# Predictions of a model fitted to DFT for materials that may not exist (not first-principles results)

When monolayer SnSe on NiSi2(111) is calculated with ML-r²SCAN+rVV10, the ideal work of separation (unrelaxed) is 1.0 J/m^2.
When 1L molybdenum ditelluride contacted by Ti3C2Cl2 is calculated with ML-r²SCAN+rVV10, the ideal work of separation (unrelaxed) is 0.3 J/m^2.